Surrogate-model predictions

Crystal; Method; Work of separation [J/m²]
CdAs2 (100) (I4122) on CdS (0001)A (P63mc); surrogate r2SCAN+rVV10; 0.59